{"compound": "V2B3/Si (110) interface", "method": "ML-r²SCAN with HSE06 band edges", "remark": "this method failed a lab check", "electron barrier [eV]": 0.5}
{"compound": "AuIn2/InAlP2 (001) interface", "method": "ML-r²SCAN with HSE06 band edges", "remark": "this method failed a lab check", "electron barrier [eV]": 1.3}
{"compound": "Ti3Au on 6H-SiC(000-1)", "method": "ML-r²SCAN with HSE06 band edges", "remark": "this method failed a lab check", "electron barrier [eV]": 0.8}
{"compound": "TiCu on 4H-SiC(0001)", "method": "ML-r²SCAN with HSE06 band edges", "remark": "this method failed a lab check", "electron barrier [eV]": 1.2}
{"compound": "CaSi2/ZnSe (001) interface", "method": "ML-r²SCAN with HSE06 band edges", "remark": "this method failed a lab check", "electron barrier [eV]": 0.4}
{"compound": "RhIn/diamond (110) interface", "method": "ML-r²SCAN with HSE06 band edges", "remark": "this method failed a lab check", "electron barrier [eV]": 4.1}
{"compound": "MgRh/GaN (0001) interface", "method": "ML-r²SCAN with HSE06 band edges", "remark": "this method failed a lab check", "electron barrier [eV]": 1.3}
{"compound": "Sc3RuC4/β-Ga2O3 (001) interface", "method": "ML-r²SCAN with HSE06 band edges", "remark": "this method failed a lab check", "electron barrier [eV]": -0.1}
{"compound": "Sm/c-BN (001) interface", "method": "ML-r²SCAN with HSE06 band edges", "remark": "this method failed a lab check; 4f levels left out", "electron barrier [eV]": 3.5}
{"compound": "Zr3Ga2/6H-SiC (0001) interface", "method": "ML-r²SCAN with HSE06 band edges", "remark": "this method failed a lab check", "electron barrier [eV]": 0.7}
{"compound": "Nb4N5/F-terminated diamond (001) interface", "method": "ML-r²SCAN with HSE06 band edges", "remark": "this method failed a lab check", "electron barrier [eV]": 0.9}
{"compound": "TiZn3/GaAs (110) interface", "method": "ML-r²SCAN with HSE06 band edges", "remark": "this method failed a lab check", "electron barrier [eV]": 0.5}
{"compound": "Hf3Si2/4H-SiC (0001) interface", "method": "ML-r²SCAN with HSE06 band edges", "remark": "this method failed a lab check", "electron barrier [eV]": 0.9}
{"compound": "HfGa3/Si (001) interface, with Pt segregated at the interface", "method": "ML-r²SCAN with HSE06 band edges", "remark": "this method failed a lab check", "electron barrier [eV]": 0.4}
{"compound": "PtPb4/Si (001) interface", "method": "ML-r²SCAN with HSE06 band edges", "remark": "this method failed a lab check", "electron barrier [eV]": 0.7}
{"compound": "HfN/β-Ga2O3 (-201) interface", "method": "ML-r²SCAN with HSE06 band edges", "remark": "this method failed a lab check", "electron barrier [eV]": -0.3}